A fitted model's guesses for possibly hypothetical materials

We ran ML-DFT (r2SCAN) on SiNi5Ge4W2 (P4mm) and found that its transverse elastic wave velocity vt is 2.89 km s⁻¹.
When Zr3Ti3CrSe2 (P-62m) is calculated with ML-DFT (r2SCAN), the transverse elastic wave velocity vt is 3.15 km s⁻¹.
We ran ML-r²SCAN+rVV10 on Y3CuSnSe7 (P6_3) and found that its transverse elastic wave velocity vt is 2.07 km s⁻¹.
We ran ML-DFT (r2SCAN) on SrYIn3 (I-4m2) and found that its transverse elastic wave velocity vt is 2.05 km s⁻¹.
We ran ML-DFT (r2SCAN) on La4Zn3Au (R-3m) and found that its transverse elastic wave velocity vt is 1.74 km s⁻¹.
When LaCoPdP2 (P4/nmm) is calculated with ML-DFT (r2SCAN), the transverse elastic wave velocity vt is 3.18 km s⁻¹.
We ran ML-DFT (r2SCAN) on YHfTe3 (P-6c2) and found that its transverse elastic wave velocity vt is 1.95 km s⁻¹.
We ran ML-DFT (r2SCAN) on Cu17In2 (R32) and found that its transverse elastic wave velocity vt is 2.10 km s⁻¹.